Properties predicted by machine learning

## Hf3Ru (Cmcm)
ML-r2SCAN meta-GGA results
transverse sound speed: 1.93 km/s

## In₀.₂₅Ga₀.₇₅As₀.₄₃₇₅P₀.₅₆₂₅/In₀.₀₆₂₅Al₀.₉₃₇₅Sb heterojunction (substrate: In₀.₂₅Al₀.₇₅P(110))
ML-HSE06 + SOC results
estimated second layer's gap: 0.536 eV

## RhNi₂Zr (Cmcm)
ML-r2SCAN meta-GGA results
universal anisotropy index: 0.31

## Mo₆Li₂As₃C₂₁ (Aea2)
ML-r2SCAN meta-GGA results
density: 4.78 g/cm³